These calculated values have been blurred a little, so none is exact

| crystal | symmetry | case | method | remark | result |
|---|---|---|---|---|---|
| monoclinic hafnium oxide | - | F_O-v_O associate | approximate DFT-HSE06 | - | pair binding energy for (F_O–v_O)⁻¹ formed from F_O⁰ + v_O⁻¹ (positive means attraction) 1.09 eV |
| 4H-silicon carbide | No. 186 | S_C-O_i associate | approximate DFT-HSE06 | - | pair binding energy for neutral defects (positive means attraction) 2.11 eV |
| α-quartz silica | - | Ga_Si-Hf_Si associate | approximate DFT-HSE06 | Ga_Si–Hf_Si(+1) has rearranged away from the named sites; the host may rearrange around Ga_Si–Hf_Si(+1) | pair binding energy for Fermi level at the valence band maximum (positive means attraction) 0.66 eV |
| c-silicon | - | Zn_Si-C_i associate | approximate DFT-HSE06 | Zn_Si–C_i(0) can rearrange into a lower defect; Zn_Si–C_i(0) has rearranged away from the named sites; the host may rearrange around Zn_Si–C_i(0); Zn_Si–C_i can rearrange into a lower defect | pair binding energy for Fermi level in the middle of the gap (positive means attraction) 1.39 eV |
| monoclinic HZO (HfZrO4) | No. 7 | Sc_Hf-v_O associate, ordered alloy phase | approximate DFT-HSE06 | - | pair binding energy for neutral defects (positive means attraction) 3.14 eV |
| wurtzite aluminum nitride | - | Hf_Al-v_N associate | approximate DFT-HSE06 | - | pair binding energy for Fermi level at the conduction band minimum (positive means attraction) 3.46 eV |